Estimates, from a fitted model

# ML-estimated linear thermal expansion coefficient [10⁻⁶/K]; ML-estimated highest zone-centre phonon frequency [cm⁻¹]
P$_{2}$Te$_{3}$ is 18.1 326
ErS$_{3}$Sm is 11.3 331
As0.85Ni0.15 is 12.1 287
AgNi$_{2}$S$_{4}$ is 11.4 383
DyFeReO6 is 7.9 817
Sr$_{5}$O$_{3}$ is 23.4 316
Rb$_{4}$BaBr$_{6}$ is 38.6 126
CeGd4Cu is 13.4 149
RbF$_{3}$ is 39.5 602
ZnIr$_{2}$ is 9.3 235
P63/mmc Mg0.96In0.04 is 24.7 276
PrBe$_{13}$ is 8.4 873
Ho$_{2}$ZrTe$_{5}$ is 13.8 191
YCo$_{0.3}$Al$_{2.7}$C$_{3}$ is 8.0 807
Mn$_{2}$FeH$_{6}$ is 17.7 1802
SeMn$_{2}$O$_{6}$ is 10.8 925
FeHF$_{2}$ is 18.0 1573
Al2Se2S7 is 20.0 522
Cu$_{2}$MnO$_{4}$ is 9.3 678
FeW is 8.1 266
monoclinic Ca$_{4}$ErAl$_{3}$O$_{10}$ (Cm) is 7.9 840
LiYP2O7 is 9.2 1196
Ti$_{0.25}$Zr$_{0.75}$N$_{0.96}$ is 8.4 548
Ho$_{3}$Ga$_{3}$Co$_{2}$O$_{12}$ is 8.0 750
Hf0.49Ta0.51B is 5.7 674
BaFe$_{4}$CS$_{9}$ is 15.1 800
Ti2CSe is 10.5 593
Mn$_{0.493}$Fe$_{2.2257}$Ga$_{0.2473}$O$_{4}$ is 8.7 673
Mg$_{2}$ZnP$_{2}$ is 13.4 342
Yb$_{2}$LiAlSi$_{2}$ is 14.5 424
Tm$_{4}$Zr$_{3}$O$_{12}$ is 8.8 783
Li$_{2}$Ta$_{4}$O$_{11}$ is 8.9 917